ML-r²SCAN+D3 predicts that Ge₂₇Si₁₀As₁₁S₄₁Se₁₁ glass (remark: a learned potential made the glass) has a predicted gap without tail states of 1.9 eV.

ML-r²SCAN predicts that NaScSnO₄ [Pmc2₁, no. 26] has a mean lattice thermal conductivity with one isotope of each element at 300 K by the Boltzmann equation in r2SCAN of 6 W/(m K).

ML-r²SCAN predicts that the (111) surface of AlNb₂O₆ [P4₂/mnm, no. 136] has an ionization potential of 4.9 eV.

ML-r²SCAN predicts that HfCrGe [I4/mmm] (remark: without LO-TO splitting) has a top optical phonon of 271 cm⁻¹.